Compound & Method & Remark & φBn [eV] \\
\hline
P63/mmc Ta4AlC3(0001) on F-43m GaP(111)B, fit 3 & ML-r²SCAN+rVV10 with HSE06 band edges & this method failed a lab check & 1.2 \\